Estimated by a model fitted to DFT

{"compound": "interface between TiN(001) and Nb-terminated Nb2AlC(0001)", "method": "estimated r2SCAN+rVV10", "remark": "this method has passed no lab check, and failed one on pairs that react", "work of separation (WoS) [J/m2]": 3}
{"compound": "P-43m Cu3VSe4(110) on F-43m GaSb(110)", "method": "estimated r2SCAN+rVV10", "work of interfacial separation [J/m2]": 0.63}
{"compound": "interface between Na(110) and tetragonal zirconia-structured HfO2(001)", "method": "estimated r2SCAN+rVV10", "remark": "this method failed a lab check: a work of adhesion's change between two substrates", "work of separation (WoS) [J/m2]": 0.76}
{"compound": "cubic Ni(110) deposited on cubic TmMg(100)", "method": "estimated r2SCAN+rVV10", "work of interfacial separation [J/m2]": 3.88}